Learned estimates of DFT results for real and hypothetical materials (not first-principles results).

Task: estimate the ML-r²SCAN result for CaZnAl3 (space group I4mm, #107).
Answer: mean imaginary dielectric constant ε₂ due to interband transitions at wavelengths of 800 to 2500 nm 21.4

Q: What does ML-r2SCAN with HSE06 band edges give for a S_{F} center in CaAlF5 (calcium pentafluoroaluminate) (space group C2/c, #15) (remark: further charges may be stable)?
A: The acceptor level (0/1−) below E_c is 4.68 eV.

Q: What does ML-r²SCAN give for CaLaGaO4 (space group Pnma, #62)?
A: The predicted slope of E_g versus the natural logarithm of volume is -3.45 eV.

Task: estimate the ML-r²SCAN result for CsRbHfF6 (space group P-31c, #163).
Answer: maximum phonon gap 138 cm-1

Task: estimate the ML-r²SCAN result for Sc3GaN (space group Imma).
Answer: net magnetic moment μ 0.000 μB per atom

Task: estimate the ML-r2SCAN+U shifted to the HSE06 gap result for InPtPaO6 (space group P-31c, #163).
Answer: n(E ⊥ c) at 589 nm 2.38

Task: estimate the ML-r²SCAN result for Ni3(VO4)2 (space group P6_3/m, #176).
Answer: V/N 10.9 Å³ per atom

Task: estimate the ML-r²SCAN result for Mg2Ir3Sb (space group P-3m1, #164).
Answer: K/G 2.64

Q: What does ML-r²SCAN give for Mg3MoN3F (space group Pmmm, #47)?
A: The net magnetic moment μ is 0.000 μB per atom.

Task: estimate the ML-r²SCAN result for La2RhZn (space group P2_1/m, #11).
Answer: luminous transmittance T_lum for a 10 nm thin film 29.0 %

Q: What does ML-r2SCAN+U give for Cd2FeAl2Si3O12(OH) (space group P21/m)?
A: The predicted slope of E_g versus the natural logarithm of volume is -0.32 eV.

Task: estimate the ML-r²SCAN result for MgPd5Rh6 (space group Immm, #71).
Answer: resistivity–mean free path product along the best axis 7.8 ×10⁻¹⁶ Ω m²

Task: estimate the ML-r²SCAN result for LiLa3Be4Pt9Au3 (space group P-3m1).
Answer: C_abs/V of a small sphere in water (700–1350 nm) 4.51 μm²/μm³

Q: What does ML-r²SCAN give for Ti12Al6Zn3GaGe2 (space group R-3m, #166)?
A: The interband ε_2 at 2 eV is 20.3.

Task: estimate the ML-r2SCAN+rVV10 result for Bi8Te3As4Se3 (space group P321, #150).
Answer: v_l 2.87 km/s

Q: What does ML-HSE06 give for Mg2VO4 (space group P-1)?
A: The α_el is 8.2 Å³ per formula unit.

Task: estimate the ML-r2SCAN+rVV10 result for KBi4O6At (space group P6/mmm).
Answer: conduction-band density-of-states effective mass 0.48 m0

Task: estimate the ML-r²SCAN result for BeSbSe (space group F-43m).
Answer: V/N 22.7 Å³ per atom

Q: What does ML-r²SCAN give for Zn2Ge (space group P4/nmm, #129)?
A: The resistivity–mean free path product along the best axis is 10.6 ×10⁻¹⁶ Ω m².

Task: estimate the ML-r2SCAN with HSE06 band edges result for a Tm_{Mo} center in LiFeMo3O8 (space group P3m1, #156) (in the growth environment that most promotes this defect) (remark: further charges may be stable).
Answer: defect formation energy of the -1 charge state for E_F at the valence band edge 3.74 eV

Task: estimate the ML-r2SCAN+rVV10 shifted to the HSE06 gap result for InGeTe3 (space group C2/m, #12).
Answer: Δn(589 nm) 0.67

Q: What does ML-r2SCAN+U give for La5AlRe3O16 (space group P-1, #2)?
A: The bandgap calculated with spin–orbit coupling (SOC) is 0.58 eV.

Task: estimate the ML-r2SCAN+U result for CuS2(P2O7)2 (space group P21/c).
Answer: v_l 4.18 km/s

Task: estimate the ML-r2SCAN+rVV10 result for tetragonal CdZnTe2 (100) [zincblende (110)] with a hexagonal LaCu2 (10-10) overlayer.
Answer: shortest interfacial contact distance 2.49 Å

Task: estimate the ML-r2SCAN+rVV10 result for Y2Br3 (yttrium sesquibromide) (space group C2/m, #12).
Answer: vib. free energy (100 K) 17.2 meV atom⁻¹

Task: estimate the ML-r²SCAN result for Yb2Zr2Mo3S3 (space group P3, #143).
Answer: wavelength of the reflectance dip 581 nm

Q: What does ML-r²SCAN give for LaMn2V9Ni3 (space group P63/mmc)?
A: The magnetisation μ_0M is 0.042 T.

Task: estimate the ML-r²SCAN result for LaRhPtGa2 (space group P4/nmm, #129).
Answer: unscreened Drude ħω_p 3.97 eV

Q: What does ML-r2SCAN+rVV10 give for Cu2HgSnSe4 (space group P-42m, #111)?
A: The 550 nm reflectance is 27.4 %.

Q: What does ML-r²SCAN give for Y8Ag6IrO (space group P-43m, #215)?
A: The Debye temperature is 244 K.

Task: estimate the ML-r²SCAN result for Th2Pd2Zn (space group P4/mbm, #127).
Answer: interband ε_2 at 2 eV 16.1

Q: What does ML-r²SCAN give for Cu6Ir2Pd15Au (space group Immm, #71)?
A: The N(E_F) is 0.90 per eV per atom.